Properties predicted by machine learning for known or invented materials (not simulated directly)

We ran ML-r²SCAN+rVV10 on Lu3P2Se in P-3m1 and found that its bulk elastic modulus is 97 GPa.
When BaSb deposited on a-ZrO2 is calculated with ML-r2SCAN (remark: a learned potential made the glass; this method failed a lab check), the metal gate effective work function is 3.61 eV.
When the (010) surface plane of Na6Si2OS6 in P21/c (from the bulk band edges) is calculated with ML-r²SCAN+rVV10, the E_vac − E_VBM is 4.77 eV.
We ran ML-HSE06 with spin–orbit coupling on the AlGaN (Al fraction 0.9375)/InGaP (In fraction 0.375) interface on GaN(0001) (remark: this method failed a lab check) and found that its conduction band offset (In0.375Ga0.625P relative to Al0.9375Ga0.0625N) is -0.95 eV.
When crystalline W3TaN4 deposited on a-HfSiO4 is calculated with ML-r2SCAN (remark: a learned potential made the glass; this method failed a lab check), the metal gate effective work function is 5.13 eV.
We ran ML-r²SCAN+rVV10 on the (001) surface plane of La4N2Te2Se in C2/m (from the bulk band edges) and found that its E_vac − E_VBM is 5.42 eV.
When an Al2O3(0001) [R-3c]/KMgF3(100) [Pm-3m] junction is calculated with ML-r²SCAN+rVV10 with HSE06 band edges, the valence band offset (Al2O3 relative to KMgF3) is 2.26 eV.
We ran ML-HSE06 on glassy As68Ge32 (remark: a learned potential made the glass) and found that its predicted Eg excluding tail states is 1.62 eV.
When the GaAs/AlGaP (Al fraction 0.75) interface on Ge(110) is calculated with ML-HSE06 with spin–orbit coupling (remark: this method failed a lab check), the conduction band offset (Al0.75Ga0.25P relative to GaAs) is -0.08 eV.
We ran ML-r2SCAN on the (11-20) surface plane of Ca2Si(BF4)2F6 in R3 and found that its surface energy per unit area is 0.30 J/m².
When glassy Si0.63Al0.3Y0.07O1.815 is calculated with ML-r²SCAN+rVV10 (remark: a learned potential made the glass), the mass density ρm is 2.63 g/cc.
We ran ML-r2SCAN on Al3W deposited on a-ZrO2, interfacial oxygen 7 nm⁻² (remark: a learned potential made the glass; this method failed a lab check) and found that its metal gate effective work function is 3.63 eV.
When Bi3NbSb4 in P2/m is calculated with ML-r²SCAN+rVV10, the enthalpy of formation is 0.00 eV atom⁻¹.
When In0.4375Ga0.5625As0.4375Sb0.5625/GaSb on InAs0.5P0.5(001) is calculated with ML-HSE06 with spin–orbit coupling (remark: this method failed a lab check), the conduction band offset (GaSb relative to In0.4375Ga0.5625As0.4375Sb0.5625) is 0.55 eV.
When BaAg2AuAl in I4mm is calculated with ML-r2SCAN, the plasma energy ħω_p is 4.82 eV.
When Mg2AlC in Cm is calculated with ML-r2SCAN (remark: without LO-TO splitting), the maximum zone-center phonon frequency (no LO-TO splitting) is 703 cm⁻¹.